Estimated by a model fitted to DFT

crystal  method  remark  result
Fm-3m YN(100) on C2/c YNbO4(010)  ML-predicted r2SCAN+rVV10  -  work per unit area to separate the interface into two free surfaces 0.7 J/m2
Ni(001)–KMgF3(110) interface  ML-predicted r2SCAN+rVV10  this method failed a lab check: a work of adhesion's change between two substrates  reversible work per unit area to separate the interface into two free surfaces 0.6 J/m2
Cmcm NiB(110) on Fm-3m PbS(100)  ML-predicted r2SCAN+rVV10  this method failed a lab check: work of separation  work per unit area to separate the interface into two free surfaces 1.4 J/m2
Mg(10-10)/CrBr3(0001) interface  ML-predicted r2SCAN+rVV10  this method failed a lab check: work of separation  work per unit area to separate the interface into two free surfaces 0.3 J/m2
I4/mcm Fe2B(001) on P63/mmc Ta2AlC(0001)  ML-predicted r2SCAN+rVV10  -  work per unit area to separate the interface into two free surfaces 5.6 J/m2
HfTe3(001)/PmPo(100) interface  ML-predicted r2SCAN+rVV10  -  work per unit area to separate the interface into two free surfaces 0.9 J/m2
Fd-3m YNi2(111) on Pm-3m TbHg(100)  ML-predicted r2SCAN+rVV10  -  work per unit area to separate the interface into two free surfaces 3.1 J/m2
CaS(100)/cubic C(111) interface  ML-predicted r2SCAN+rVV10  -  work per unit area to separate the interface into two free surfaces 0.9 J/m2
Hf2Te(001)/Ni2Si(001) interface  ML-predicted r2SCAN+rVV10  -  work per unit area to separate the interface into two free surfaces 2.2 J/m2
NaF(100)/ScAlN2(010) [wurtzite (10-10)] interface  ML-predicted r2SCAN+rVV10  -  work per unit area to separate the interface into two free surfaces 1.1 J/m2
I-42m Ag2ZnSnS4(110) on P4mm BaTiO3(100)  ML-predicted r2SCAN+rVV10  -  work per unit area to separate the interface into two free surfaces 0.5 J/m2
Ir(100)/SrSnO3(010) interface  ML-predicted r2SCAN+rVV10  this method failed a lab check: work of separation  work per unit area to separate the interface into two free surfaces 2.3 J/m2
NbB(001)/YH2(110) interface  ML-predicted r2SCAN+rVV10  -  work per unit area to separate the interface into two free surfaces 2.2 J/m2
I4/mmm MoSi2(101) on Fm-3m Al(111)  ML-predicted r2SCAN+rVV10  -  work per unit area to separate the interface into two free surfaces 2.4 J/m2
Fm-3m Cu(110) on R-3c RhF3(10-14)  ML-predicted r2SCAN+rVV10  this method failed a lab check: work of separation  work per unit area to separate the interface into two free surfaces 2.5 J/m2
Fm-3m Th(111) on Pm-3m TiTc(110)  ML-predicted r2SCAN+rVV10  -  work per unit area to separate the interface into two free surfaces 3.5 J/m2
Ta2N(10-10)/RbDyS2(10-14) interface  ML-predicted r2SCAN+rVV10  this method failed a lab check: work of separation  work per unit area to separate the interface into two free surfaces 1.7 J/m2
AlTi4N3(0001)/CsN3(100) interface  ML-predicted r2SCAN+rVV10  this method failed a lab check: work of separation  work per unit area to separate the interface into two free surfaces 1.2 J/m2
Fm-3m Pt(110) on P63/mmc V2AlC(0001)  ML-predicted r2SCAN+rVV10  -  work per unit area to separate the interface into two free surfaces 5.6 J/m2
P63/mmc AuSn(0001) on Pm-3m TmTl(111)  ML-predicted r2SCAN+rVV10  -  work per unit area to separate the interface into two free surfaces 2.8 J/m2
NiB(111)/SrTl(110) interface  ML-predicted r2SCAN+rVV10  -  work per unit area to separate the interface into two free surfaces 1.9 J/m2
InAs(110)/AgAlTe2(110) interface  ML-predicted r2SCAN+rVV10  -  work per unit area to separate the interface into two free surfaces 1.1 J/m2
WTe2(001)/Nb(110) interface  ML-predicted r2SCAN+rVV10  -  work per unit area to separate the interface into two free surfaces 1.6 J/m2
Ca(001)–TiAl-terminated Ti3AlN(111) interface  ML-predicted r2SCAN+rVV10  this method has passed no lab check, and failed one on pairs that react  reversible work per unit area to separate the interface into two free surfaces 1.9 J/m2